Surrogate-model predictions for possibly hypothetical materials (not calculations):

GaSb0.0625As0.9375/Al0.1875Ga0.8125As0.625P0.375 heterostructure, coherently strained to (001)-oriented Si; ML-HSE06 + spin-orbit coupling (remark: this method failed a lab check); electron barrier from the first layer into the second 0.1 eV